crystal	symmetry	functional	(ρλ)_max (worst transport axis) [×10⁻¹⁶ Ω m²]
Bi1 Pt2 Zn8	C2/m	ML-r2SCAN meta-GGA	19
Ag1 Ba6 Ni5	Cmmm	ML-r2SCAN meta-GGA	41
Ga1 Mg3 Pd4	I4/mmm	ML-r2SCAN meta-GGA	10
Co7 La4 Sb1 Sn9	C2/m	ML-r2SCAN meta-GGA	67
Sc4PdSb	P4/mmm	ML-r2SCAN meta-GGA	43
NiZr3Zn6	P21/m	ML-r2SCAN meta-GGA	40
La4Pt2Au5	P2/m	ML-r2SCAN meta-GGA	25
Ag12 Pd1 Y3	P4/mmm	ML-r2SCAN meta-GGA	24
Co8 W1	I4/mmm	ML-r2SCAN meta-GGA	12
Ag4 Al1 Sr2 Zn3	P-4m2	ML-r2SCAN meta-GGA	24
Bi2 Ge1 In6	C2/m	ML-r2SCAN+rVV10	18
Sc4Ag2Hg3O6	P3	ML-r2SCAN meta-GGA	406
Y2RuAl6	P-3m1	ML-r2SCAN meta-GGA	20
As1 Nb12 Si3	Pmmm	ML-r2SCAN meta-GGA	14
SrNi4Ir2	P1	ML-r2SCAN meta-GGA	31
ScMnCu4Hg2	P4/mmm	ML-r2SCAN meta-GGA	17